{"formula": "PtTeSe4", "sg": "C2/m", "xc": "ML-r2SCAN+rVV10", "G [GPa]": 21.8}
{"formula": "ZrC(001)–Au(111) interface", "xc": "ML-r2SCAN+rVV10", "remark": "this method failed a lab check", "reversible work per unit area to separate the interface into two free surfaces [J m⁻²]": 2.03}
{"formula": "PbAg2 (103) surface", "sg": "I4/mmm", "xc": "ML-r2SCAN+rVV10", "work function Φ [eV]": 4.24}
{"formula": "K7MnTl9Mo7F48", "sg": "P3m1", "xc": "ML-r2SCAN+U", "estimated band gap Eg [eV]": 2.88}
{"formula": "CsScS2", "sg": "P63/mmc", "xc": "ML-GW (G0W0 from r2SCAN)", "estimated band gap Eg [eV]": 3.31}
{"formula": "KWReO7 (110) surface", "sg": "Cmc21", "xc": "ML-r2SCAN+U+rVV10", "IP [eV]": 7.15}
{"formula": "NbPt2 contact on AlGaN2(000-1)", "xc": "ML-r2SCAN with HSE06 band edges", "remark": "this method failed a lab check", "ΦBn [eV]": 2.13}
{"formula": "V3Rh contact on 3C-SiC(110)", "xc": "ML-r2SCAN with HSE06 band edges", "remark": "this method failed a lab check", "ΦBn [eV]": 0.42}